Task: estimate the ML-DFT (r2SCAN) result for Mg3Cu2Ge4 [C2/m, no. 12].
Answer: plasma frequency 5.05 eV

Q: What does ML-DFT (r2SCAN) give for Ac6Hf2Zr8C17 [I4_1/amd, no. 141]?
A: The plasma frequency is 2.16 eV.